To the reader: each result here is what a machine-learned model estimates the named functional would give, not a calculation or measurement. Some random noise has been added.

As for a layer of Cu3Au(111) on a substrate of IrO2(110) (rutile structure) with an amount of S equivalent to 1/3 ML sandwiched between them (remark: this method has passed no lab check, and failed one on pairs that react), the relaxed separation work with surrogate r2SCAN+rVV10 comes out at 1.0 J/m2.
The interfacial work of separation (both surfaces relaxed, impurity retained by the one that binds it more strongly) obtained with surrogate r2SCAN for the W(110)/N-ended TaN(10-12) (tungsten carbide structure) interface with P impurities at 1.1e15 cm⁻² (remark: not checked against measurements) is 1.3 J/m².
If surrogate r2SCAN+rVV10 is used for Nb(110) bonded to anti-rutile-type Ti2N(111) with 9.3e14 N atoms per square centimetre in between (remark: this method has passed no lab check, and failed one on pairs that react), the resulting relaxed separation work is 3.3 J/m².
When Na(110) on B-ended aluminium diboride-type TiB2(0001) with 12.6 atoms/nm² of B between them (remark: this method has passed no lab check, and failed one on pairs that react) is treated with surrogate r2SCAN+rVV10, the relaxed work of separation is about 1.42 J/m2.
The entry for the Re(0001)/X1 oxyorthosilicate-type La2SiO5(-101) interface with Cl impurities at 1.1e15 cm⁻² (remark: this method failed a lab check: a work of adhesion's change between two substrates) records the surrogate r2SCAN+rVV10 work of separation (relaxed, with the impurity staying on whichever surface gives the lower energy) as about 0.7 J/m².
Density functional theory with surrogate r2SCAN puts the film-substrate work of separation (including relaxation, with the impurity remaining on the surface where it is more stable) for the Ag(111)-on-N-ended ε-Fe2N-type Ta2N(11-21) interface carrying 6.9e14 atoms/cm² of Zr (remark: not checked against measurements) at about 2.15 J/m².
The separation energy per unit area (after relaxation, impurity kept on the side that minimizes the energy) obtained with surrogate r2SCAN+rVV10 for Au(111) on lithium niobate-type LiTaO3(10-10) with 1.1e15 atoms/cm² of S where the two meet (remark: this method failed a lab check: a work of adhesion's change between two substrates) is about 0.7 J/m².
The relaxed work of separation that surrogate r2SCAN+rVV10 assigns to Cu(001) on anti-anatase-type Mo2N(001) with 5.5e14 atoms/cm² of S between them (remark: this method has passed no lab check, and failed one on pairs that react) is 1.2 J/m².
If you need the relaxed work of separation (cost per unit area of detaching the film, with the impurity on the more favourable face) for N-ended TaN(10-12) (tungsten carbide structure) coated with Bi(0001), with F at 5.8 atoms per nm² at the boundary (remark: this method has passed no lab check, and failed one on pairs that react), surrogate r2SCAN+rVV10 gives 0.5 J/m2.
Estimated relaxed adhesion energy (work per area to split the interface, minimized over which surface keeps the impurity) for Pt(001) on LiNbO3(11-20) (lithium niobate structure) with 7.3 atoms/nm² of Zr between them (remark: this method failed a lab check: a work of adhesion's change between two substrates) (surrogate r2SCAN+rVV10): 2.4 J/m2.
The entry for TaN(11-20) (ε-TaN structure) covered first with 3.8 atoms of Cl per square nanometre and then with CoAl(110) (remark: not checked against measurements) records the surrogate r2SCAN relaxed work of separation as about 0.1 J/m2.
Density functional theory with surrogate r2SCAN puts the relaxed separation work for V(110) deposited over C at an areal density of 4.3 nm^-2 on lithium niobate-type LiTaO3(10-10) (remark: not checked against measurements) at 1.75 J/m2.
